Crystal & Symmetry & Theory & Remark & Result \\
\hline
Mn3RhTe8 & R-3m, rhombohedral & ML-r2SCAN+rVV10 & - & ΔEf -0.39 eV/atom \\
interface of Si1−xGex (x = 0.28125) with Si, strained to Ge (001) & - & ML-HSE06 + spin-orbit coupling & this method failed a lab check & conduction band offset (Si relative to Si0.71875Ge0.28125) -0.22 eV \\
amorphous Ga69La23Sn8 oxide & - & ML-r2SCAN+rVV10 & a learned potential made the glass & Young's modulus (Y) 101 GPa \\
Mg6GeO8 & Fm-3m, cubic & ML-r²SCAN & - & bulk modulus B 149 GPa \\